According to ML-r²SCAN and r²SCAN+rVV10, MgCl2 in R-3m has a low-frequency dielectric constant of 5.17.

According to ML-r2SCAN, CsAgBeF4 in P21/m has a low-frequency dielectric constant of 7.3.

At the ML-PBEsol+U level, MgV2O4 in #88 shows a low-frequency dielectric constant of 11.5.

At the ML-r²SCAN+U and HSE06 level, MgFe2ZrO6 in #146 shows a low-frequency dielectric constant of 19.9.

According to ML-r2SCAN, CaScAl3MoO9 in #1 has a low-frequency dielectric constant of 14.4.

According to ML-r²SCAN and r²SCAN+rVV10, SrCl2·2H2O in #15 has a low-frequency dielectric constant of 7.0.

At the ML-r2SCAN level, AgCl in Fm-3m shows a low-frequency dielectric constant of 11.8.

At the ML-r²SCAN and HSE06 level, BaNi2(AsO4)2 in Imm2 shows a low-frequency dielectric constant of 9.5.

According to ML-r²SCAN and HSE06, Ca5Gd2HfRu2C12O3 in #2 has a low-frequency dielectric constant of 20.9.

According to ML-r2SCAN, La3W4O16F in #2 has a low-frequency dielectric constant of 12.4.

According to ML-r2SCAN, Gd12Ta3Sb3Mo2O35 in #15 has a low-frequency dielectric constant of 24.8.

At the ML-r²SCAN+U, with HSE06's ε∞ level, AlInFeBO6 in #148 shows a low-frequency dielectric constant of 12.2.

At the ML-PBE0 level, NaAgHfF6 in P-31c shows a low-frequency dielectric constant of 6.28.

According to ML-r²SCAN+rVV10, K3Ac2BiSe6 in #12 has a low-frequency dielectric constant of 16.1.

According to ML-r²SCAN+U and PBEsol+U, Ba3V2S8 in #111 has a low-frequency dielectric constant of 12.8.

At the ML-r2SCAN level, RbLi2(OH)3 in P21/m shows a low-frequency dielectric constant of 7.6.

According to ML-r2SCAN, Hg2TiSnO6 in #146 has a low-frequency dielectric constant of 38.8.

According to ML-r²SCAN and r²SCAN+rVV10, BaLi2GeSe4 in P3121 has a low-frequency dielectric constant of 9.3.

According to ML-r²SCAN and r²SCAN+rVV10, HfTh3Se8 in #166 has a low-frequency dielectric constant of 17.3.

According to ML-r²SCANh, Li6MoO6 in #148 has a low-frequency dielectric constant of 15.8.

According to ML-HSE06, LuB3Se6 in P63/mmc has a low-frequency dielectric constant of 7.2.

According to ML-r²SCAN+U and HSE06, TiWO5 in #136 has a low-frequency dielectric constant of 95.

At the ML-r²SCAN, with HSE06's ε∞ level, α-Mn3O4 shows a low-frequency dielectric constant of 11.3.

According to ML-r2SCAN, CaV4O11 in #182 has a low-frequency dielectric constant of 24.2.

According to ML-r²SCAN+U and HSE06, GdFe2InO6 in #146 has a low-frequency dielectric constant of 20.8.

At the ML-r²SCANh level, MgBiO3 in #38 shows a low-frequency dielectric constant of 17.2.

At the ML-r²SCAN+U and HSE06 level, GaIn(BO3)2 in #148 shows a low-frequency dielectric constant of 9.4.

According to ML-r²SCAN+U and HSE06, ZnV2(AsO4)2F2 in #1 has a low-frequency dielectric constant of 12.3.

At the ML-r²SCAN+U and HSE06 level, SrCa2VF8 in P2/m shows a low-frequency dielectric constant of 7.8.

At the ML-r²SCANh level, Hg2SiSe4 in I-4 shows a low-frequency dielectric constant of 15.5.

At the ML-r²SCAN and r²SCAN+rVV10 level, BaCa4Se5 in #12 shows a low-frequency dielectric constant of 11.7.

According to ML-r2SCAN, RbLi2Al2(BO3)3 in #13 has a low-frequency dielectric constant of 5.82.